Neural-network predictions for real and hypothetical materials (not simulated directly).

Q: What does ML-r²SCAN give for the dilute limit of Mg doping in Ag (P6$_3$/mmc)?
A: The E$_{sol}$ relative to the pure solute element is -0.5 eV.

Q: What does ML-HSE give for the (001) surface of Sr3Sc2O6 (I4/mmm) (from the bulk band edges)?
A: The ionization potential is 5.3 eV.

Task: estimate the ML-r²SCAN result for a neutral vacant O site (VO) in ScLaO$_3$ (C2/c) (O-rich).
Answer: formation energy E$_f$ 6.8 eV

Task: estimate the ML-r²SCAN with hybrid band edges result for amorphous Hf0.8Pr0.2O1.9 on 4H-SiC (remark: a learned potential made the glass; this method failed a lab check; 4f levels left out).
Answer: conduction band offset ΔE$_c$ (positive if lower in 4H-SiC) 0.7 eV

Q: What does ML-r²SCAN, quasi-harmonic to first order give for Ca$_4$Al$_6$O$_{12}$Se (I$\bar{4}$3m)?
A: The mean linear thermal expansion coefficient at 300 K from r2SCAN is 2 ppm/°C.

Q: What does ML-r²SCAN give for the (21-31) surface of In6MoO12 (R-3) (from the bulk band edges)?
A: The ionization potential is 7.2 eV.

Task: estimate the ML-HSE result for Mg on Cu's site in CuZn2GaS4 (I-42m) (remark: further charges may be stable).
Answer: ε(+/0) − E$_v$ 2.6 eV

Task: estimate the ML-r²SCAN+U+rVV10 result for FrRb2MnNiI8 (R3m).
Answer: K$_0$ 16 GPa

Task: estimate the ML-r²SCAN result for a neutral vacant O site (VO) in C$_{12}$H$_{14}$MgN$_4$O$_{10}$ (P$\bar{1}$) (O-rich).
Answer: formation energy E$_f$ 2.7 eV

Task: estimate the ML-r²SCAN+D3 result for Ga–As–Te–Se glass (18 at.% Ga, 6 at.% As, 60 at.% Te and 16 at.% Se) (remark: a learned potential made the glass).
Answer: formation energy per atom (ΔE$_f$) -0.1 eV atom⁻¹

Task: estimate the ML-r²SCAN+U result for Ti$_3$Zn$_2$MoPb$_3$O$_{14}$ (Cm) (at T = 300 K).
Answer: lattice thermal conductivity κ$_{pure}$ of isotopically pure material 1.2 W/mK

Q: What does an ML model of a dielectric-dependent hybrid + SOC give for the junction between LaScO$_3$ and BaZr$_x$Sn$_{1-x}$O$_3$ (x = 0.5) on a (001) LaInO$_3$ substrate (remark: this method failed a lab check)?
A: The conduction band offset ΔE$_c$ (positive if lower in LaScO$_3$) is 0.1 eV.

Task: estimate the ML-r²SCAN with HSE06 band edges result for a HfPt$_3$/Ga$_2$AsP(001) Schottky junction (remark: this method failed a lab check).
Answer: n-type Schottky barrier height 1.0 eV

Q: What does ML-r²SCAN+rVV10 with HSE06 band edges give for monolayer BiOI on Os(10-10) (remark: this method failed a lab check)?
A: The n-type Schottky barrier height is -0.4 eV.

Q: What does ML-r²SCAN+rVV10 give for Sr–Si–Te–Se glass (10 at.% Sr, 2 at.% Si, 17 at.% Te and 71 at.% Se) (remark: a learned potential made the glass)?
A: The Young's modulus of elasticity is 17 GPa.

Q: What does ML-HSE06 + SOC give for the junction between In$_{0.25}$Ga$_{0.75}$As$_{0.1875}$Sb$_{0.8125}$ and AlAs$_{1-x}$Sb$_x$ (x = 0.75) on a (001) In$_{0.625}$Al$_{0.375}$As substrate (remark: this method failed a lab check)?
A: The conduction band offset ΔE$_c$ (positive if lower in In$_{0.25}$Ga$_{0.75}$As$_{0.1875}$Sb$_{0.8125}$) is 0.4 eV.

Task: estimate the ML-r²SCAN result for the (0 0 1) face of CaSiO$_3$ (P$\bar{1}$).
Answer: ionization potential 6.3 eV

Q: What does ML-HSE give for Nd on Ba's site in Ba4MgSi2N6 (Fddd) (remark: further charges may be stable; 4f levels left out)?
A: The ε(+/0) − E$_v$ is 2.5 eV.

Q: What does ML-r²SCAN+U on a learned potential's paths give for Pr vacancy diffusion in PrBiSeO$_6$ (P$\bar{3}$1c) (ion charge: 3, path: the easiest)?
A: The E$_{mig}$ is 2.9 eV.

Q: What does ML-HSE give for MgAl$_2$Te$_3$Se$_2$ (P$\bar{1}$)?
A: The ion-clamped dielectric constant is 6.6.

Task: estimate the ML-r²SCAN result for the (1 5 0) face of WB (Cmcm).
Answer: surface energy per unit area 2.7 J/m²

Task: estimate the ML-r²SCAN+rVV10 with HSE06 band edges result for Al on Zn's site in Cd2ZnTe2Se (Cmc21) (in the growth that favours it most) (remark: further charges may be stable).
Answer: E$_{form}$ (E$_F$ at midgap) -0.1 eV

Q: What does ML-r²SCAN give for Ba$_5$(AsO$_4$)$_2$(SO$_4$)S (Pm)?
A: The G is 25 GPa.

Q: What does ML-r²SCAN+rVV10 with HSE06 band edges give for Cr(110) in contact with Sn-terminated CaSnO$_3$(010)?
A: The n-type Schottky barrier height is 0.6 eV.

Q: What does ML-r²SCAN give for SrLa$_4$Ti$_4$O$_{15}$ (P$\bar{3}$c1)?
A: The ion-clamped dielectric constant is 5.5.

Q: What does ML-DFT-LDA give for ScTi4SiNi6Bi10 (Pm)?
A: The formation energy per atom is -0.3 eV atom⁻¹.

Q: What does ML-r²SCAN+rVV10 give for Pb(111) in contact with SrMoO$_4$(112) (remark: this method failed a lab check)?
A: The ideal work of separation (W$_{sep}$) is 0.4 J/m².

Task: estimate the ML-HSE06 + SOC result for the junction between GaAs$_{1-x}$Sb$_x$ (x = 0.6875) and In$_x$Ga$_{1-x}$As (x = 0.125) on a (001) Si substrate (remark: this method failed a lab check).
Answer: conduction band offset ΔE$_c$ (positive if lower in GaAs$_{0.3125}$Sb$_{0.6875}$) -0.2 eV

Q: What does ML-HSE06 + SOC give for Al0.875Ga0.125As/Si on GaSb(001) (remark: this method failed a lab check)?
A: The conduction band offset ΔE$_c$ (positive if lower in Al$_{0.875}$Ga$_{0.125}$As) is -0.8 eV.

Task: estimate the ML-r²SCAN+rVV10 with HSE06 band edges result for Pt(111) on LaPO4(010) (monazite structure).
Answer: n-type Schottky barrier height 4.6 eV

Q: What does ML-r²SCAN+rVV10 give for single-layer SnS$_2$ supported on Td-MoTe$_2$?
A: The energy per unit area to separate the interface into unrelaxed slabs is 0.2 J/m².

Q: What does an ML model of a dielectric-dependent hybrid + SOC give for AgTaO3/La0.5Y0.5ScO3 on SrTiO3(001) (remark: this method failed a lab check)?
A: The conduction band offset ΔE$_c$ (positive if lower in AgTaO$_3$) is 2.5 eV.